Properties predicted by machine learning for known or invented materials (not calculations)

Calculations on NdPt<sub>2</sub>(111) [Fd-3m] covered by Au(111) [Fm-3m] with ML-r2SCAN+rVV10 (remark: this method failed a lab check) yield a W<sub>sep</sub> of 3.1 J/m².